zinc silicate-II, Te-on-Si substitution by ML-r2SCAN with HSE06 band edges (remark: further charges may be stable) -> (+/0) level relative to the valence band maximum 3.10 eV